At the ML-HSE06 + spin-orbit coupling level, the Ge0.90625Sn0.09375/InAs interface, strained to InP (001) (remark: this method failed a lab check) shows a conduction band offset Ec(InAs) − Ec(Ge0.90625Sn0.09375) of -0.22 eV.
At the ML-HSE06 + spin-orbit coupling level, GaAs0.5P0.5/GaAs0.875P0.125 on GaAs(001) (remark: this method failed a lab check) shows a conduction band offset Ec(GaAs0.875P0.125) − Ec(GaAs0.5P0.5) of -0.20 eV.
At the ML-HSE06 + spin-orbit coupling level, the GaAs0.3125Sb0.6875/Al0.3125Ga0.6875Sb interface, strained to GaSb (110) (remark: this method failed a lab check) shows a conduction band offset Ec(Al0.3125Ga0.6875Sb) − Ec(GaAs0.3125Sb0.6875) of 0.73 eV.
At the ML-HSE06 + spin-orbit coupling level, Hg0.0625Mg0.9375S/Al0.5Ga0.5As0.375P0.625 on GaAs(001) (remark: this method failed a lab check) shows a conduction band offset Ec(Al0.5Ga0.5As0.375P0.625) − Ec(Hg0.0625Mg0.9375S) of -0.01 eV.
According to ML-HSE06 + spin-orbit coupling, the AlAs/In0.5Ga0.5P interface, strained to In0.875Al0.125As (110) (remark: this method failed a lab check) has a conduction band offset Ec(In0.5Ga0.5P) − Ec(AlAs) of -0.51 eV.
At the ML-HSE06 + spin-orbit coupling level, the In0.9375Ga0.0625As/In0.875Al0.125P interface, strained to InP0.75Sb0.25 (001) (remark: this method failed a lab check) shows a conduction band offset Ec(In0.875Al0.125P) − Ec(In0.9375Ga0.0625As) of 0.62 eV.
At the ML-HSE06 + spin-orbit coupling level, the AlSb/In0.625Al0.1875Ga0.1875As0.125Sb0.875 interface, strained to InP (110) (remark: this method failed a lab check) shows a conduction band offset Ec(In0.625Al0.1875Ga0.1875As0.125Sb0.875) − Ec(AlSb) of -0.25 eV.
At the ML-HSE06 + spin-orbit coupling level, the In0.5625Ga0.4375As/InP interface, strained to In0.375Al0.625As (110) (remark: this method failed a lab check) shows a conduction band offset Ec(InP) − Ec(In0.5625Ga0.4375As) of 0.30 eV.
According to ML-HSE06 + spin-orbit coupling, the In0.0625Al0.6875Ga0.25N/In0.0625Ga0.9375N interface, strained to GaN (0001) (remark: this method failed a lab check) has a conduction band offset Ec(In0.0625Ga0.9375N) − Ec(In0.0625Al0.6875Ga0.25N) of -0.78 eV.
According to ML-HSE06 + spin-orbit coupling, GaP0.375Sb0.625/AlAs0.8125P0.1875 on In0.25Al0.75As(001) (remark: this method failed a lab check) has a conduction band offset Ec(AlAs0.8125P0.1875) − Ec(GaP0.375Sb0.625) of -0.37 eV.
At the ML-HSE06 + spin-orbit coupling level, the InP/AlAs0.875P0.125 interface, strained to Ti (110) (remark: this method failed a lab check) shows a conduction band offset Ec(AlAs0.875P0.125) − Ec(InP) of 0.25 eV.
At the ML-HSE06 + spin-orbit coupling level, the Si0.59375Ge0.40625/Ge0.9375Sn0.0625 interface, strained to Si0.8125Ge0.1875 (001) (remark: this method failed a lab check) shows a conduction band offset Ec(Ge0.9375Sn0.0625) − Ec(Si0.59375Ge0.40625) of 0.19 eV.
According to ML-HSE06 + spin-orbit coupling, the Al0.875Ga0.125As0.3125Sb0.6875/Zn0.5Mg0.5Se interface, strained to GaAs (001) (remark: this method failed a lab check) has a conduction band offset Ec(Zn0.5Mg0.5Se) − Ec(Al0.875Ga0.125As0.3125Sb0.6875) of 0.03 eV.
At the ML-HSE06 + spin-orbit coupling level, the In0.5Al0.5As/In0.3125Ga0.6875As interface, strained to Al0.5625Ga0.4375Sb (001) (remark: this method failed a lab check) shows a conduction band offset Ec(In0.3125Ga0.6875As) − Ec(In0.5Al0.5As) of -0.52 eV.
At the ML-HSE06 + spin-orbit coupling level, In0.75Ga0.25As/GaAs0.3125Sb0.6875 on InP0.75Sb0.25(001) (remark: this method failed a lab check) shows a conduction band offset Ec(GaAs0.3125Sb0.6875) − Ec(In0.75Ga0.25As) of 0.57 eV.
According to ML-HSE06 + spin-orbit coupling, the ZnS0.5Te0.5/Si0.125Ge0.875 interface, strained to Si (001) (remark: this method failed a lab check) has a conduction band offset Ec(Si0.125Ge0.875) − Ec(ZnS0.5Te0.5) of -0.22 eV.
At the ML-HSE06 + spin-orbit coupling level, Si0.84375Ge0.15625/Si0.625Ge0.375 on Si0.25Ge0.75(001) (remark: this method failed a lab check) shows a conduction band offset Ec(Si0.625Ge0.375) − Ec(Si0.84375Ge0.15625) of 0.20 eV.
According to ML-HSE06 + spin-orbit coupling, the In0.3125Al0.6875As/Hg0.6875Mg0.3125Se interface, strained to InP (001) (remark: this method failed a lab check) has a conduction band offset Ec(Hg0.6875Mg0.3125Se) − Ec(In0.3125Al0.6875As) of -1.24 eV.
At the ML-HSE06 + spin-orbit coupling level, the In0.3125Ga0.6875As0.375P0.625/In0.375Al0.625As0.5Sb0.5 interface, strained to In0.3125Ga0.6875P (001) (remark: this method failed a lab check) shows a conduction band offset Ec(In0.375Al0.625As0.5Sb0.5) − Ec(In0.3125Ga0.6875As0.375P0.625) of -0.12 eV.
At the ML-HSE06 + spin-orbit coupling level, the In0.625Ga0.375As/In0.125Al0.5625Ga0.3125As0.5P0.5 interface, strained to InP (001) (remark: this method failed a lab check) shows a conduction band offset Ec(In0.125Al0.5625Ga0.3125As0.5P0.5) − Ec(In0.625Ga0.375As) of 0.67 eV.
According to ML-HSE06 + spin-orbit coupling, the AlAs0.125Sb0.875/AlAs0.5Sb0.5 interface, strained to AlSb (001) (remark: this method failed a lab check) has a conduction band offset Ec(AlAs0.5Sb0.5) − Ec(AlAs0.125Sb0.875) of -0.32 eV.
At the ML-HSE06 + spin-orbit coupling level, GaSb/CdS0.375Se0.625 on ZnTe(001) (remark: this method failed a lab check) shows a conduction band offset Ec(CdS0.375Se0.625) − Ec(GaSb) of -0.66 eV.
According to ML-HSE06 + spin-orbit coupling, the GaSb/In0.5Al0.4375Ga0.0625As interface, strained to In0.375Ga0.625As (001) (remark: this method failed a lab check) has a conduction band offset Ec(In0.5Al0.4375Ga0.0625As) − Ec(GaSb) of -0.40 eV.
At the ML-HSE06 + spin-orbit coupling level, In0.75Al0.25As0.5P0.5/Zn0.1875Mg0.8125S0.3125Se0.4375Te0.25 on InP(110) (remark: this method failed a lab check) shows a conduction band offset Ec(Zn0.1875Mg0.8125S0.3125Se0.4375Te0.25) − Ec(In0.75Al0.25As0.5P0.5) of 0.51 eV.
According to ML-HSE06 + spin-orbit coupling, the GaAs0.3125Sb0.6875/Al0.375Ga0.625Sb interface, strained to InAs (001) (remark: this method failed a lab check) has a conduction band offset Ec(Al0.375Ga0.625Sb) − Ec(GaAs0.3125Sb0.6875) of 0.65 eV.
At the ML-HSE06 + spin-orbit coupling level, In0.5Ga0.5As/In0.75Ga0.25As on InP(001) (remark: this method failed a lab check) shows a conduction band offset Ec(In0.75Ga0.25As) − Ec(In0.5Ga0.5As) of -0.14 eV.
According to ML-HSE06 + spin-orbit coupling, In0.1875Al0.8125As0.875Sb0.125/Al0.5625Ga0.4375As0.375Sb0.625 on AlAs(001) (remark: this method failed a lab check) has a conduction band offset Ec(Al0.5625Ga0.4375As0.375Sb0.625) − Ec(In0.1875Al0.8125As0.875Sb0.125) of 0.08 eV.
At the ML-HSE06 + spin-orbit coupling level, the Si0.625Ge0.375/Si0.65625Ge0.34375 interface, strained to Si0.5Ge0.5 (001) (remark: this method failed a lab check) shows a conduction band offset Ec(Si0.65625Ge0.34375) − Ec(Si0.625Ge0.375) of -0.03 eV.
According to ML-HSE06 + spin-orbit coupling, the Si0.9375Sn0.0625/Ge interface, strained to Si0.25Ge0.75 (001) (remark: this method failed a lab check) has a conduction band offset Ec(Ge) − Ec(Si0.9375Sn0.0625) of 0.60 eV.
According to ML-HSE06 + spin-orbit coupling, the InP/Al0.375Ga0.625As0.6875Sb0.3125 interface, strained to InP (001) (remark: this method failed a lab check) has a conduction band offset Ec(Al0.375Ga0.625As0.6875Sb0.3125) − Ec(InP) of 0.38 eV.
According to ML-HSE06 + spin-orbit coupling, ZnS0.125Se0.375Te0.5/MgS0.5625Te0.4375 on InP(110) (remark: this method failed a lab check) has a conduction band offset Ec(MgS0.5625Te0.4375) − Ec(ZnS0.125Se0.375Te0.5) of 0.46 eV.
According to ML-HSE06 + spin-orbit coupling, the GaAs/Si0.75Ge0.125Sn0.125 interface, strained to Si0.25Ge0.75 (001) (remark: this method failed a lab check) has a conduction band offset Ec(Si0.75Ge0.125Sn0.125) − Ec(GaAs) of -0.25 eV.